Machine-learning estimates, not calculations

Calculations on Sb_i [+2] in Ge in Fd-3m (diamond-cubic) with ML-estimated r2SCAN yield a migration enthalpy of 1.34 eV.

With ML-estimated hybrid DFT (HSE06), we obtain for Mn on Al's site next to interstitial vanadium (V, which isn't a vacancy) in alpha-Al2O3 in R-3c a binding energy (positive if they attract) (Fermi level at mid-gap) of 1.84 eV.

With estimated HSE06, we obtain for the C_O-P_O complex in quartz (SiO2) in P3221 a complex binding energy with E_F at the conduction band's bottom of -0.62 eV.

With ML-estimated r2SCAN, we obtain for vacancy-mediated S diffusion in SiC in P63mc (4H, on Si's site, paired with a vacancy of Si, charge -1) a hopping barrier for long-range diffusion of 4.42 eV.

Calculations on a F interstitial beside B at an In site in zinc-blende InP in F-43m with estimated HSE06 yield a defect-pair binding energy for B_In(0) + F_i(0) → B_In–F_i(0) of 0.41 eV.

With ML-estimated r2SCAN, we obtain for C on interstitial sites in the +2 charge state in ZrO2 in P21/c (monoclinic) a hopping barrier for long-range diffusion of 1.27 eV.

Calculations on one Re atom in place of a host B atom and Al substituting for B on neighbouring sites in h-BN in P63/mmc with estimated HSE06 (remark: shallow levels aren't counted) yield a -1/-2 charge-state transition energy above the VBM of 5.16 eV.

With surrogate HSE06, we obtain for Li at a Ga site beside Li in place of one Ga atom in zinc-blende GaAs a binding energy with the Fermi level at mid-gap of -0.6 eV.

Calculations on a complex of substitutional Sb on the Si sublattice and a Mn_i interstitial in zinc-blende SiGe in F-43m (an ordered alloy) with surrogate HSE06 yield a binding energy (positive if they attract) (between neutral defects) of 0.26 eV.

Calculations on substitutional W on the Hf site adjacent to the Sr_Hf substitutional defect in polar orthorhombic HfO2 with estimated HSE06 (remark: shallow levels aren't counted) yield a transition level above valence band (-1/-2) of 3.91 eV.

Calculations on a single Y atom replacing In as a nearest neighbour of the Cu_In substitutional defect in bixbyite In2O3 with ML-estimated HSE06 yield a binding energy (positive if they attract) (Cu_In(-2) + Y_In(0) → Cu_In–Y_In(-2)) of 0.08 eV.

Calculations on a Ti atom occupying a La site beside N replacing an O atom in rhombohedral LaAlO3 in R-3c with ML-HSE06 (remark: shallow levels aren't counted) yield a transition level for +5/+4 relative to the VBM of 0.25 eV.

With ML-predicted HSE06, we obtain for a complex of Na at a Ti site and interstitial Na in anatase TiO2 a neutral-state association energy of 2.91 eV.

With estimated HSE06, we obtain for the Mg_Hf-Ni_Hf complex in hafnon, HfSiO4 a binding energy (positive if they attract) (Mg_Hf(-1) + Ni_Hf(0) → Mg_Hf–Ni_Hf(-1)) of 0.78 eV.

With estimated r2SCAN, we obtain for Ga-site Zr with an adjacent Ga vacancy carrying total charge 0 in zinc-blende GaSb a migration barrier of 1.86 eV.

Calculations on the Cr_i defect adjacent to the Se_Si substitutional defect in diamond cubic Si in Fd-3m with surrogate HSE06 yield a binding energy for Se_Si(0) + Cr_i(+1) → Se_Si–Cr_i(+1) of 0.87 eV.

With estimated r2SCAN, we obtain for Ga_Ta–V_Ta pair in bcc Ta a migration barrier of 0.93 eV.

Calculations on interstitially diffusing Cd with charge +2 in YF3 in Pnma (orthorhombic) with estimated r2SCAN yield a hopping barrier for long-range diffusion of 1.49 eV.

Calculations on Mg replacing a Ga atom paired with an O_i interstitial in wurtzite GaN with ML-predicted HSE06 (remark: shallow levels aren't counted) yield a ε(-1/-3) above the valence band maximum of 3.13 eV.

Calculations on a nearest-neighbor pair of a Ni atom at an interstitial site and Mg in place of one C atom in diamond with estimated HSE06 yield an equilibrium binding energy at the conduction band's bottom of 0.92 eV.

With ML-predicted HSE06, we obtain for B on Si's site next to Be on Si's site in orthorhombic Si2N2O (remark: shallow levels aren't counted) a position of the -1/-2 level above the VBM of 2.12 eV.

Calculations on the Fe_Ge-K_Ge pair in α-quartz GeO2 in P3121 with ML-predicted HSE06 (remark: shallow levels aren't counted) yield a location of ε(+1/0) above the valence band edge of 1.4 eV.

With ML-HSE06, we obtain for the Mn-on-Ga substitution and an extra Cu atom between lattice sites on neighbouring sites in β-Ga2O3 a binding energy of the complex formed via Mn_Ga(+1) + Cu_i(+2) → Mn_Ga–Cu_i(+3) of -0.54 eV.

With ML-HSE06, we obtain for the Al_Mo-V_S complex in bulk 2H-MoS2 (remark: shallow levels aren't counted) a -2/-3 level relative to the VBM of 1.22 eV.

With estimated HSE06, we obtain for Lu at a site normally held by Al with the O_i defect as its nearest neighbour in wurtzite AlN in P63mc a binding energy evaluated at mid-gap of 0.61 eV.

With ML-predicted r2SCAN, we obtain for Cr migration by the vacancy mechanism in Nb in Im-3m (bcc, on Nb's site, paired with a vacancy of Nb) a kinetic barrier to long-range diffusion of 1.08 eV.

Calculations on K at a Zn site paired with a missing In atom in InGaZnO4 in P2/m (an ordered alloy) with ML-HSE06 (remark: shallow levels aren't counted) yield a +1/0 level, VBM-referenced of 0.78 eV.

With ML-predicted HSE06, we obtain for the nearest-neighbour configuration of the Ca-on-Hf substitution and Al occupying one Zr site in HfZrO4 in Pc (an ordered alloy) (remark: shallow levels aren't counted) a -1/-3 ionization level above the VBM of 1.71 eV.

Calculations on the V_Mg-C_i complex in periclase (MgO) with ML-HSE06 (remark: shallow levels aren't counted) yield a -1/-2 level, VBM-referenced of 4.76 eV.

With estimated HSE06, we obtain for a nearest-neighbor pair of a Se_P substitution and a chlorine atom occupying a phosphorus site in zinc-blende GaP in F-43m (remark: shallow levels aren't counted) a thermodynamic charge transition level (+2/+1) from the valence band of 1.11 eV.

Calculations on a B_Sn substitution paired with P replacing a Sn atom in romarchite (SnO) with surrogate HSE06 (remark: shallow levels aren't counted) yield a E_C − ε(+2/+1) of 0.35 eV.

With ML-predicted HSE06, we obtain for the 0 state of vacancy-mediated S_F (V_F partner) in CaF2 (fluorite-type) a migration barrier of 1.54 eV.